Estimates from a network trained on simulations (not calculations).

compound & method & interface energy E_int [J m-2] \\
\hline
La2Ni3 on O-terminated diamond(111) & ML-r2SCAN & -5.26 \\
Pt3Te4/SiGe (100) Schottky contact & ML-r2SCAN & 0.25 \\
EuSi2/Si (110) Schottky contact, with segregated S & ML-r2SCAN & 0.53 \\
RuAl/GaN (10-10) Schottky contact & ML-r2SCAN & 1.93 \\
TiB/GaP (110) Schottky contact & ML-r2SCAN & 0.87 \\
V3Pd/BAs (001) Schottky contact & ML-r2SCAN & 0.94 \\
ZrW2/AlN (000-1) Schottky contact & ML-r2SCAN & 1.71 \\
C49-TiSi2 on diamond(110) & ML-r2SCAN & 3.38 \\